Surrogate-model predictions

| crystal | functional | remark | result |
|---|---|---|---|
| K (110)/WSi2 (101) (molybdenum disilicide type) | estimated r2SCAN+rVV10 | this method has passed no lab check, and failed one on pairs that react | ideal work of separation (W_sep) 1.29 J m-2 |
| TaO2 (100) [P4_2/mnm] on Sm (0001) [P6_3/mmc] | estimated r2SCAN+rVV10 | - | separation work 2.32 J m-2 |
| Bi2Ru2O7 (110) [Fd-3m] on Y2Ti2O7 (110) [Fd-3m] | estimated r2SCAN+rVV10 | this method failed a lab check: work of separation | separation work 1.93 J m-2 |
| NbRh3 (111) [Pm-3m] on C (111) [Fd-3m] | estimated r2SCAN+rVV10 | this method failed a lab check: work of separation | separation work 5.21 J m-2 |